Machine-learning estimates, not calculations

| crystal | functional | remark | work of separation [J/m²] |
|---|---|---|---|
| B-terminated YB2(0001) covered by Fe(110) | ML-estimated r2SCAN+rVV10 | this method has passed no lab check, and failed one on pairs that react | 5.7 |
| MoGe2(100)/Mo3Si(100) | ML-estimated r2SCAN+rVV10 | - | 3.7 |
| Ru(0001)/RbTmO2(0001) | ML-estimated r2SCAN+rVV10 | this method failed a lab check: work of separation | 0.5 |
| La(001) on BaO(001) (rock salt structure) | ML-estimated r2SCAN+rVV10 | this method failed a lab check: a work of adhesion's change between two substrates | 1 |
| P4/mcc NbTe4(100) on Pa-3 MgTe2(110) | ML-estimated r2SCAN+rVV10 | this method failed a lab check: work of separation | 0.4 |
| Nd2O2S(0001)/La2O2S(0001) | ML-estimated r2SCAN+rVV10 | - | 2 |
| ErNiSb(110)/KCl(110) | ML-estimated r2SCAN+rVV10 | - | 1 |
| ZnO(10−10) covered by TiAl(101) | ML-estimated r2SCAN+rVV10 | this method failed a lab check: a work of adhesion's change between two substrates | 2.4 |